Within ML-HSE06 + spin-orbit coupling, In0.3125Ga0.6875As0.75Sb0.25/In0.5Al0.5As on In0.25Al0.75P(001) (remark: this method failed a lab check) is found to have a VBO (In0.3125Ga0.6875As0.75Sb0.25 relative to In0.5Al0.5As) of 0.6 eV.

Migration of the Fe vacancy in Fe5AlSi4 in P212121, #19 (path: the easiest) was studied in ML-r²SCAN on a learned potential's paths, where its migration energy equals 2.0 eV.

Within ML-r²SCAN, amorphous SiO2/HfO2 with a mixed-oxide dipole layer (75% W, 25% Na) (remark: a learned potential made the glass; this method failed a lab check; the HfO2 is largely crystalline) is found to have a ΔVt of -0.67 V.

SrSnSe3 in C2221, #20 was studied in ML-HSE, where its predicted electronic band gap equals 1.8 eV.

Within ML-r²SCAN+rVV10 with HSE06 band edges, NiO(100) (Fm-3m)/NaBr(100) (Fm-3m) is found to have a VBO (NiO relative to NaBr) of 1.4 eV.

Within ML-r²SCAN with HSE06's shift, a-Ta-Ge-Ga-O (cation ratio Ta:Ge:Ga = 68:20:12) (remark: a learned potential made the glass; this method failed a lab check) is found to have a predicted Tauc optical gap of 4.8 eV.

Within ML-r²SCAN with hybrid band edges, amorphous Al0.8Ge0.2O0.97N0.42 on monolayer MoS2 (remark: a learned potential made the glass; this method failed a lab check) is found to have a conduction band offset (Al0.8Ge0.2O0.97N0.42 minus MoS2) of 1.5 eV.

BaTaF7 in Pa-3, #205 was studied in ML-r²SCAN, where its hole mass equals 16 mₑ.

Within ML-HSE, substitutional Y on the Sn site (Y_{Sn}) in Ca2SnSiP4 in I-4, #82 (remark: further charges may be stable) is found to have a donor level (1+/0) above Ev of 0.3 eV.

Within an ML model of a dielectric-dependent hybrid + spin-orbit coupling, the KNbO3/Sr0.5Ca0.5HfO3 interface, (001) orientation, at the in-plane lattice constant of KTa0.25Nb0.75O3 (remark: this method failed a lab check) is found to have a VBO (KNbO3 relative to Sr0.5Ca0.5HfO3) of 0.4 eV.

Ga2TeF4 in P21/m, #11 was studied in ML-r²SCAN+rVV10, where its enthalpy of formation equals -2.3 eV/atom.

Within ML-r²SCAN, Hf3Zr3ZnIrPd8 in P-1 is found to have a ρ(300 K) of 53 μΩ cm.

Within ML-DD-RSH-CAM, O vacancy in AlSiO3 in P-31m (remark: further charges may be stable) is found to have a donor level (1+/0) above Ev of 3.5 eV.

Within ML-r²SCAN, a-Al-Hf-Zr-O (cation ratio Al:Hf:Zr = 50:40:10) (remark: a learned potential made the glass) is found to have a low-frequency dielectric constant of 14.

Within ML-r²SCAN+rVV10, MgSiN2(010) (Pna21) with a CrSBr(001) (Pmmn) overlayer (remark: this method failed a lab check) is found to have an ideal work of separation (W_sep) of 0.3 J/m².

Within ML-r²SCAN with HSE06 band edges, Sc5Sn3 in contact with 6H-SiC(000-1) (remark: this method failed a lab check) is found to have an Ec − EF at the interface of 0.8 eV.

RbI(110) (Fm-3m)/Si(110) (Fd-3m) was studied in ML-r²SCAN+rVV10 with HSE06 band edges, where its VBO (RbI relative to Si) equals -2.4 eV.

Within ML-r²SCAN+rVV10 with HSE06 band edges, TaS2(0001) (P63/mmc) deposited on Cu3VS4(110) (P-43m) (remark: this method failed a lab check) is found to have an Ec − EF at the interface of 1.6 eV.

Within ML-r²SCAN+rVV10, the (013) surface of KHgBr2Cl in P21/m, #11 (from the bulk band edges) is found to have a VBM depth below vacuum of 6.8 eV.

Within ML-RPBE, the (0001) surface of SrLa2Ag2Al7 in R-3m is found to have a RPBE adsorption energy of S of -2.3 eV.

C16H22O2 in P31m, #157 was studied in ML-r²SCAN and r²SCAN+rVV10, where its optical permittivity ε_opt equals 2.7.

the interface between Sm0.9Ta0.1Te1.6 and GaN was studied in ML-r²SCAN with hybrid band edges (remark: a learned potential made the glass; this method failed a lab check; 4f levels left out), where its conduction band offset (Sm0.9Ta0.1Te1.6 minus GaN) equals 0.9 eV.

Within ML-r²SCAN+rVV10, BiOCl monolayer in contact with Sn(100) is found to have an unrelaxed work of adhesion of 0.3 J/m².

ZrVSi in contact with GaN(000-1) was studied in ML-r²SCAN with HSE06 band edges (remark: this method failed a lab check), where its Ec − EF at the interface equals 0.9 eV.

Within ML-r²SCAN+rVV10, SnBi in Fmmm is found to have an enthalpy of formation of 0.1 eV/atom.

a-Si0.381C0.619:H (37 at.% H, 1.573 g/cm3) was studied in ML-r²SCAN+rVV10 (remark: a learned potential made the glass), where its ΔEf equals 0.1 eV/atom.

Within ML-r²SCAN, Ca2Zn4Si3O12 in Cmc21, #36 is found to have an enthalpy of formation of -2.6 eV/atom.

CoNi7Cu4 in P-3m1 was studied in ML-r²SCAN, where its predicted electronic band gap equals 0.0 eV.

A neutral Co-site vacancy (V_{Co}) in NbCo2Al5 in I4/mmm, #139 (Co-rich) was studied in ML-r²SCAN, where its ΔEf equals 1.4 eV.

The (001) surface of KNiSe4 in P212121, #19 was studied in ML-r²SCAN, where its VBM depth below vacuum equals 4.0 eV.

The lithium–chromium anti-site defect pair in LiCr2S4 in Fd-3m, #227 (charge: 0) was studied in ML-r²SCAN, where its swap energy ΔE_swap for two nearby atoms equals 1.0 eV.

Th3Te2Se in P-3m1, #164 was studied in ML-GGA-PBEsol, where its predicted electronic band gap equals 0.0 eV.